Estimates from a network trained on simulations for real and hypothetical materials.

crystal, symmetry, case, method, remark, result
Os(0001)/CaF2(111) stack, -, -, ML-r2SCAN+rVV10 with HSE06 band edges, -, Schottky barrier to the conduction band 4.11 eV
Cu2Pt3O7(PtO3), Pnma, -, ML-r2SCAN, -, hole mass 4.3 m0
Mn2Rh3Ir4, C2/m, -, ML-r2SCAN, -, ħω_p 3.19 eV
BeGa2Te2 (100) surface, I-4m2, -, ML-r2SCAN+rVV10, -, work function Φ 4.45 eV
IrSn2/AlN(0001), -, -, ML-r2SCAN, -, energy per unit interface area 2.21 J m⁻²
P4/nmm BiOF(001) on C2/c CaGa4O7(20-1), -, -, ML-r2SCAN+rVV10, this method failed a lab check, work of separation W_sep 0.99 J m⁻²
KSrCaMg, P4mm, -, ML-r2SCAN, -, elastic shear modulus 6.4 GPa
Lu2NiO4, Cmc21, -, ML-r2SCAN+U, -, hole mass 2.67 m0
CsTmS2, R-3m, "N on S's site, in the growth that favours it most", ML-r2SCAN+rVV10 with HSE06 band edges, further charges may be stable, defect formation energy at mid-gap 1.83 eV
Hf5Ti5Nb3Si3H18, P1, -, ML-r2SCAN, -, enthalpy of formation -0.48 eV atom⁻¹
Ca3Pt8In (02-21) surface, R3m, -, ML-LDA, -, surface formation energy 1.62 J m⁻²
AgInTeS, Pna2_1, -, ML-r2SCAN+rVV10, -, bulk modulus K 50.7 GPa
PdCr2Co9, Pmm2, (010) surface, an ML model of the study of adsorption in HSE06 (starting from r2SCAN's structures), -, hydrogen adsorption energy calculated with the HSE06 hybrid functional -0.77 eV
glassy Zn0.43Sn0.38In0.19Ox, -, -, ML-r2SCAN, a learned potential made the glass, static dielectric constant 15.0
"KNb0.75Ta0.25O3/KNbO3 interface, strained to BaTiO3 (001)", -, -, an ML model of a dielectric-dependent hybrid + spin-orbit coupling, this method failed a lab check, barrier height for holes going from KTa0.25Nb0.75O3 to KNbO3 -0.05 eV
film of cubic CuBr(100) on high-temperature BaSiO3(001), -, -, ML-r2SCAN+rVV10 with HSE06 band edges, -, barrier height for holes going from CuBr to BaSiO3 2.49 eV